Machine-learning estimates, not calculations

crystal, method, remark, work of separation [J/m2]
RuIn3(101) grown on Nd2O3(0001), ML-r2SCAN+rVV10, -, 0.9
Pm-3m TaIr3(100) on Fd-3m HfMo2(111), ML-r2SCAN+rVV10, -, 6.2
ZrTe3(001) grown on V3B2(110), ML-r2SCAN+rVV10, -, 2.7
FePd(101) grown on BaAl2O4(0001), ML-r2SCAN+rVV10, this method failed a lab check: work of separation, 1.7
Cmcm TaB(001) on R-3m SrSn2As2(0001), ML-r2SCAN+rVV10, -, 1.6
AlN(10-10) grown on Cs2HgO2(110), ML-r2SCAN+rVV10, -, 1.4
Fm-3m Ag(100) on I41/amd ThCl4(001), ML-r2SCAN+rVV10, this method failed a lab check: work of separation, 0.4
TiPtGe(110) grown on KPrS2(10-14), ML-r2SCAN+rVV10, -, 1.2
Pnma NdRhO3(011) on I41/amd YPO4(110), ML-r2SCAN+rVV10, -, 1.5
Pbcn V2C(110) on Pm-3m SrTl(100), ML-r2SCAN+rVV10, -, 2.8
Os(10-10) grown on PtS(101), ML-r2SCAN+rVV10, this method failed a lab check: work of separation, 2.8
NbAs2(10-1) grown on rhombohedral InSe(0001), ML-r2SCAN+rVV10, this method failed a lab check: work of separation, 0.3